# Learned estimates of DFT results for possibly hypothetical materials (not first-principles results)

ML-DFT (r2SCAN) gives Pd3 S2 Sb2 in P41 a heat of formation of -0.40 eV/atom.

ML-DFT (r2SCAN) gives Co4 Fe3 Hf1 Hg3 Sn7 in Cmmm a heat of formation of 0.08 eV/atom.

ML-DFT (r2SCAN) predicts that PtAg5 in Cm has a heat of formation of 0.00 eV/atom.

ML-DFT (r2SCAN) predicts that Ag1 Al1 Ge1 Se4 in I-4 has a heat of formation of -0.55 eV/atom.

ML-DFT (r2SCAN) predicts that Co2 Ge2 Lu1 in I4/mmm has a heat of formation of -0.50 eV/atom.

ML-DFT (r2SCAN) gives Ca2 Mn3 N1 in P4/nmm a heat of formation of -0.40 eV/atom.

ML-DFT (r2SCAN) predicts that C4 Cr1 Sr3 in C2/m has a heat of formation of -0.09 eV/atom.

ML-DFT (r2SCAN) gives Mg3 Pt10 Si2 Tl3 in P-3m1 a heat of formation of -0.57 eV/atom.